Formula	Theory	Remark	Effective metal work function [eV]
a-HfSiO4/Ru3Ir interface	ML-r2SCAN	a learned potential made the glass; this method failed a lab check	4.7
Y3Ni on amorphous HfO2	ML-r2SCAN	a learned potential made the glass; this method failed a lab check	3.3
a-ZrO2/largely disordered TcZr interface	ML-r2SCAN	a learned potential made the glass; this method failed a lab check	3.7
a-SiO2/SrIr interface	ML-r2SCAN	a learned potential made the glass; this method failed a lab check	2.9
crystalline SbZr on amorphous HfO2 with 7 O/nm² between them	ML-r2SCAN	a learned potential made the glass; this method failed a lab check	4.0
crystalline W3MoC4 on amorphous HfO2 with 4.5 O/nm² between them	ML-r2SCAN	a learned potential made the glass; this method failed a lab check	5.2
a-ZrO2/Hf3Al interface	ML-r2SCAN	a learned potential made the glass; this method failed a lab check	3.7
a-Al2O3/Sr3Ti interface	ML-r2SCAN	a learned potential made the glass; this method failed a lab check	3.3
a-Al2O3/largely disordered TiMo interface, interfacial oxygen 4.5 nm⁻²	ML-r2SCAN	a learned potential made the glass; this method failed a lab check	4.0
a-HfO2/PbTc interface	ML-r2SCAN	a learned potential made the glass; this method failed a lab check	4.1
a-Al2O3/crystalline Ta3NbN4 interface	ML-r2SCAN	a learned potential made the glass; this method failed a lab check	5.0
a-HfO2/Zr3Co interface	ML-r2SCAN	a learned potential made the glass; this method failed a lab check	3.5
a-HfO2/ZrZn interface, interfacial oxygen 2 nm⁻²	ML-r2SCAN	a learned potential made the glass; this method failed a lab check	3.7
a-ZrO2/crystalline Ti3AlN4 interface	ML-r2SCAN	a learned potential made the glass; this method failed a lab check	3.6
a-Al2O3/Ta3Hf interface	ML-r2SCAN	a learned potential made the glass; this method failed a lab check	3.7
a-HfSiO4/crystalline Ta3Ni interface	ML-r2SCAN	a learned potential made the glass; this method failed a lab check	4.2
a-SiO2/CoTl interface	ML-r2SCAN	a learned potential made the glass; this method failed a lab check	3.8
a-HfO2/largely disordered W3Ba interface	ML-r2SCAN	a learned potential made the glass; this method failed a lab check	3.3
a-ZrO2/crystalline ScCoN2 interface	ML-r2SCAN	a learned potential made the glass; this method failed a lab check	3.9
a-HfSiO4/crystalline MoScN2 interface	ML-r2SCAN	a learned potential made the glass; this method failed a lab check	3.9
crystalline Nb3RuN4 on amorphous ZrO2	ML-r2SCAN	a learned potential made the glass; this method failed a lab check	3.8
Ir3Ag on amorphous HfO2 with 7 O/nm² between them	ML-r2SCAN	a learned potential made the glass; this method failed a lab check	5.8
Mn3Rh on amorphous HfO2	ML-r2SCAN	a learned potential made the glass; this method failed a lab check	4.2
a-Al2O3/Y3Mo interface, interfacial oxygen 7 nm⁻²	ML-r2SCAN	a learned potential made the glass; this method failed a lab check	3.1
a-Al2O3/Mn3Ba interface, interfacial oxygen 2 nm⁻²	ML-r2SCAN	a learned potential made the glass; this method failed a lab check	3.3
a-Al2O3/crystalline MoTaN2 interface, interfacial oxygen 4.5 nm⁻²	ML-r2SCAN	a learned potential made the glass; this method failed a lab check	4.9
a-Al2O3/crystalline YZrN2 interface, interfacial oxygen 7 nm⁻²	ML-r2SCAN	a learned potential made the glass; this method failed a lab check	4.3
largely disordered Sc3Pt on amorphous HfSiO4	ML-r2SCAN	a learned potential made the glass; this method failed a lab check	3.7
Ti3Be on amorphous HfO2 with 7 O/nm² between them	ML-r2SCAN	a learned potential made the glass; this method failed a lab check	3.6
a-ZrO2/Al3Ir interface	ML-r2SCAN	a learned potential made the glass; this method failed a lab check	3.6
crystalline Mo3ZrC4 on amorphous Al2O3 with 7 O/nm² between them	ML-r2SCAN	a learned potential made the glass; this method failed a lab check	4.7
crystalline Hf3WN4 on amorphous HfSiO4 with 2 O/nm² between them	ML-r2SCAN	a learned potential made the glass; this method failed a lab check	4.2